Estimated by a model fitted to DFT

estimated HSE06 gives In on Hf's site next to Na on Hf's site in HfO2 (Pca21) an association energy (isolated defects minus complex) for Fermi level at the host's own trapped hole's level of 0.24 eV. ML-HSE06 gives the Cl–Ti complex (Cl(i)–Ti(B)) in cubic boron monoarsenide (F-43m) (remark: shallow levels aren't counted) an acceptor ionization energy (0/-1) of 1.55 eV.